Predictions of a model fitted to DFT for real and hypothetical materials:

## Ni2ScNbO6 (P21/c)
ML-r2SCAN+U results
average electron effective mass: 2.50 mₑ

## BiSc3(AlO3)4 (R32)
ML-r2SCAN results
average electron effective mass: 1.76 mₑ